Machine-learning estimates, not calculations

HfSiO4, As_O with a neighbouring V_O with charge -1, zircon-type by ML-estimated r2SCAN => activation energy for migration 4.02 eV
GaP (space group F-43m), F migration by the vacancy mechanism, zinc-blende, on P's site, paired with a vacancy of P, charge +3 by ML-estimated r2SCAN => migration enthalpy 2.61 eV
zinc-blende AlAs, Sb in interstitial configuration with charge +1 by ML-HSE06 => energy barrier for diffusion (excluding formation) 0.89 eV
In0.5Ga0.5As, with In and Ga in alternate (001) planes (the real alloy is mostly random), diffusing W interstitials, q = +2 by ML-r2SCAN => migration enthalpy 0.95 eV
Y2O3, diffusing Co interstitials carrying total charge 0, bixbyite by ML-predicted r2SCAN => migration barrier 0.8 eV
silicon, vacancy-assisted Ba on Si sites (with V_Si) carrying total charge +2 by ML-estimated HSE06 => diffusion barrier 2.66 eV
CaF2, interstitial I atom in the +1 charge state, fluorite-type by ML-predicted r2SCAN => migration barrier 1.04 eV
Y3Al5O12, As_int with charge +1, garnet by ML-estimated r2SCAN => activation energy for migration 0.78 eV